A fitted model's guesses for real and hypothetical materials:

compound  space group  theory  abs(P(EF)) [%]
ZnV  Pm3̄m  ML-r2SCAN meta-GGA  0.0
Zr2IrZn  Amm2  ML-r2SCAN meta-GGA  3.4